# Estimates from a network trained on simulations for materials that may not exist

- In0.5625Ga0.4375As/In0.5625Al0.25Ga0.1875As heterostructure grown on InAs(001): ML-HSE06 + spin-orbit coupling (remark: this method failed a lab check) hole barrier from the first layer into the second 0.1 eV
- CdS0.375Te0.625/Cd0.6875Mg0.3125Se heterostructure grown on MgTe(001): ML-HSE06 + spin-orbit coupling (remark: this method failed a lab check) hole barrier from the first layer into the second 0.5 eV
- Al0.5Ga0.5As0.625P0.375/GaAs0.9375Sb0.0625 heterostructure grown on GaAs(001): ML-HSE06 + spin-orbit coupling (remark: this method failed a lab check) hole barrier from the first layer into the second -0.5 eV
- In0.6875Al0.3125As/GaAs0.875Sb0.125 heterostructure grown on InP(110): ML-HSE06 + spin-orbit coupling (remark: this method failed a lab check) hole barrier from the first layer into the second -0.3 eV
- InAs0.75P0.25/In0.3125Ga0.6875As heterostructure grown on GaP0.75Sb0.25(001): ML-HSE06 + spin-orbit coupling (remark: this method failed a lab check) hole barrier from the first layer into the second 0.1 eV
- Cd0.25Mg0.75S/MgS0.875Se0.125 heterostructure grown on GaAs(001): ML-HSE06 + spin-orbit coupling (remark: this method failed a lab check) hole barrier from the first layer into the second 0.1 eV
- AlAs0.6875Sb0.3125/In0.4375Ga0.5625As0.75Sb0.25 heterostructure grown on In0.9375Ga0.0625As(110): ML-HSE06 + spin-orbit coupling (remark: this method failed a lab check) hole barrier from the first layer into the second -0.3 eV
- ZnS0.375Se0.625/AlP0.9375Sb0.0625 heterostructure grown on GaP(110): ML-HSE06 + spin-orbit coupling (remark: this method failed a lab check) hole barrier from the first layer into the second -0.5 eV